We take the ML-estimated Poisson's ratio of La0.73Ho2.27NbO7 to be 0.27. We take the ML-estimated Poisson's ratio of CN4 to be 0.30.